Estimated by a model fitted to DFT

Ce(001) deposited on InTaO4(−111) was studied in estimated r2SCAN+rVV10 (remark: this method failed a lab check: a work of adhesion's change between two substrates), where its interface separation energy equals 2.9 J/m2.